| Formula | Space group | Theory | Valence-band spin-splitting energy [meV] |
|---|---|---|---|
| Ru2Si3 | P-4c2 | ML-r²SCAN+SOC | 0.00 |